- Ag7 C8 Ge1 Ru7 Y17 (space group Pmmm): ML-r2SCAN reflectance (λ = 650 nm) 50.1 %
- ordered CaIn$_{0.5}$Ga$_{0.5}$ (space group P4/mmm): ML-r2SCAN reflectance (λ = 650 nm) 69.2 %